ML estimates for known or invented materials:

formula  space group  case  method  remark  result
rhombohedral InHfBr6  R-3  -  ML-r2SCAN+rVV10  -  cohesion energy calculated with SO coupling 3.38 eV/atom
monoclinic SeOF2  Cm  -  ML-r2SCAN  -  total integrated IR intensity 1513 km/mol
orthorhombic Cu2Pt3US6  Fmmm  -  ML-r2SCAN+rVV10 and PBEsol+U  -  ω_LO,max 381 cm⁻¹
triclinic FeNiAuF8  P-1  -  ML-HSE06  -  α_e 12.8 Å³ per formula unit
monoclinic Ac4Al2O9  C2/m  neutral O monovacancy (VO), μ_O at the O-rich limit  ML-r2SCAN  -  net moment change 0.00 μ_B
K4Cu2Te2S  C2/c  at 300 K  ML-r2SCAN+rVV10  -  heat-capacity-weighted mean anharmonic linewidth relative to frequency (%) 4.23
orthorhombic NiAl6  Cmcm  -  ML-r2SCAN  -  interband ε_2 at 2 eV 29.5
SbInS2  I-42d  -  ML-r2SCAN  -  max. thickness-mode k² 4.10 %
rhombohedral Na2Ba(SeO3)2  R-3m  -  ML-r2SCAN shifted to the HSE06 gap  -  ideal solar cell efficiency η (thickness L = 0.5 μm, direct absorption) 0.0 %
cubic Lu2Zr2O7  Fd-3m  -  ML-r2SCAN  -  density-of-states mass of conduction electrons 0.62 m₀
cubic CdBe3S4  P-43m  S self-interstitial (S(i)), growth conditions most conducive to defect formation  ML-r2SCAN with HSE06 band edges  further charges may be stable  ΔE_f(q = +2) with the Fermi energy at the VBM 1.28 eV
cubic Y12Zn6Sn  Im-3  -  ML-r2SCAN  -  L* 78.2
BaAc9As2S8  P4/nmm  -  ML-r2SCAN  -  N(E_F) 0.399 per eV per atom
orthorhombic KSrFeO3  Cmce  -  ML-r2SCAN+U and HSE06  -  ionic dielectric constant 8.9
ZnCr2HfS6  I41/amd  -  ML-r2SCAN+rVV10  -  net magnetic moment μ 0.001 μ_B/atom
K2TlRhO4  P2/m  -  ML-r2SCAN  -  energy separation between the two lowest conduction bands 1.38 eV
K2Hf4Mo3Si3O24  C2  -  ML-r2SCAN+U  -  m*_DOS,h 9.1 m₀
monoclinic VAu5  C2/m  -  ML-r2SCAN  -  σ_abs/V for a small spherical nanoparticle in water at λ = 400–700 nm 16.0 μm²/μm³
orthorhombic LuGa  Cmcm  -  ML-r2SCAN  -  minimum unscreened plasma energy over polarizations 3.16 eV
rhombohedral Ca3Tb4O9  R3  -  ML-r2SCAN and HSE06  -  largest piezoelectric shear constant d 11.7 pC/N
orthorhombic Ir2AgZn3  Cmmm  -  ML-r2SCAN  -  minimum unscreened plasma energy over polarizations 4.31 eV
GaRhPd2  P4/mmm  -  ML-r2SCAN  -  mean atomic volume 14.3 Å³/atom
monoclinic SrMoBr5  C2/c  -  ML-r2SCAN+U  -  vibrational contribution to the free energy at 200 K -17.1 meV atom⁻¹
monoclinic K2GaAlSe4  C2/c  -  ML-r2SCAN  -  T_D derived from the average phonon frequency 290 K